Machine-learning estimates, not calculations

SrHg(100) [Pm3̄m]/RuO₂(110) [P4₂/mnm] by surrogate r2SCAN+rVV10 => work of separation 3.15 J/m²
RuAl(110) [Pm3̄m]/Ti(101̄0) [P6₃/mmc] by surrogate r2SCAN+rVV10 => work of separation 4.79 J/m²
I4/mmm ZrH2(101) on P63/mmc Mo2GaC(10-12) by surrogate r2SCAN+rVV10 => work of separation 2.61 J/m²
HgIn(101̄4) [R3̄m]/Nb₃Ge(100) [Pm3̄n] by surrogate r2SCAN+rVV10 => work of separation 2.51 J/m²
Ge₂Sb₂Te₅(0001) [P3̄m1]/CdSe(0001)A [P6₃mc] by surrogate r2SCAN+rVV10 => work of separation 0.26 J/m²
Ti₂AlN(0001) [P6₃/mmc]/TiB₂(101̄1) [P6/mmm] by surrogate r2SCAN+rVV10 => work of separation 4.72 J/m²
NbRu(110) [P4/mmm]/SrCl₂(111) [Fm3̄m] by surrogate r2SCAN+rVV10 (remark: this method failed a lab check: work of separation) => work of separation 0.75 J/m²
NaH(100) [Fm3̄m]/ZnSb₂O₆(100) [P4₂/mnm] by surrogate r2SCAN+rVV10 => work of separation 0.67 J/m²